# Machine-learning estimates for possibly hypothetical materials

Compound, Symmetry, Method, CBM effective mass [mₑ]
Tl3CeBr7, Cm, ML-r²SCAN+rVV10, 45
AcBi16Sc15O48, R3, ML-r2SCAN meta-GGA, 1.0